crystal & space group & theory & remark & result \\
\hline
Cs₂NO₃ScTi (112̄) surface & P2₁/m, #11 & ML-DFT-r2SCAN & - & IP 3.17 eV \\
interface of ZnMgS (Zn fraction 0.5625) with ZnCdS (Zn fraction 0.3125), coherently strained to (001)-oriented GaAs & - & ML-HSE06 + spin-orbit coupling & this method failed a lab check & ΔE_v (first layer relative to the second layer) -0.30 eV \\